{"compound": "Ag8 Al5 Mg16 Pd16 Zn35", "space_group": "P4/mmm", "method": "ML-r2SCAN meta-GGA", "modulus of rigidity [GPa]": 37}
{"compound": "C7H5N4Tl", "space_group": "C2/c", "method": "ML-r2SCAN+rVV10", "modulus of rigidity [GPa]": 5}